Estimates from a network trained on simulations for materials that may not exist (not first-principles results)

Compound  Space group  Functional  Average electron effective mass [mₑ]
SrPuO4(OH)·H2O  P-1  ML-r²SCAN  16.4
tetragonal H1 Sb1 Sr2  P4/nmm  ML-r2SCAN+rVV10  0.43
rhombohedral Al1 Dy1 O3  R$\bar{3}$  ML-r²SCAN  1.12
orthorhombic ZnPt(NH$_{3}$)$_{4}$(C$_{2}$O$_{4}$)$_{2}$·4H$_{2}$O  I222  ML-r2SCAN+U+rVV10  9.6
rhombohedral Cu2 O6 Pa1 V1  R3  ML-r²SCAN  4.8
triclinic F1 H7 N15 O2  P$\bar{1}$  ML-r2SCAN+rVV10  17.9
orthorhombic Ba2 O5 Sc1 Y1  Cmc2$_{1}$  ML-r²SCAN  0.73
triclinic C$_{5}$H$_{5}$CoN$_{5}$S$_{3}$  P$\bar{1}$  ML-r2SCAN+rVV10  15.3